# Output of a DFT surrogate for materials that may not exist (not simulated directly)

We ran ML-r2SCAN on Cr3Ni2Ir (Cmmm) and found that its sunlight absorbed by an opaque piece is 36 %.

We ran ML-r2SCAN on Mo2Ru5SiB2 (Pm) and found that its sunlight absorbed by an opaque piece is 41 %.

We ran ML-r2SCAN on Hf8In4BN3 (P-3m1) and found that its sunlight absorbed by an opaque piece is 45 %.

When PdIr3Pt4 (I4/mmm) is calculated with ML-r2SCAN, the sunlight absorbed by an opaque piece is 19 %.

We ran ML-r2SCAN on CuPd11Ru6Au2 (C2/m) and found that its sunlight absorbed by an opaque piece is 24 %.

We ran ML-r2SCAN on U4FeSi12Ni7 (P-31m) and found that its sunlight absorbed by an opaque piece is 46 %.

When YPdBi2 (P21/m) is calculated with ML-r2SCAN, the sunlight absorbed by an opaque piece is 40 %.

We ran ML-r2SCAN on LuCu11Si (C2/m) and found that its sunlight absorbed by an opaque piece is 28 %.

We ran ML-r2SCAN on YLaCu2Si2 (P-3m1) and found that its sunlight absorbed by an opaque piece is 49 %.

When GaNiAl2 (P4/mmm) is calculated with ML-r2SCAN, the sunlight absorbed by an opaque piece is 28 %.

When BaCu3Si2 (C2/m) is calculated with ML-r2SCAN, the sunlight absorbed by an opaque piece is 44 %.

We ran ML-r2SCAN on Hf2Mo2C3 (C2/m) and found that its sunlight absorbed by an opaque piece is 47 %.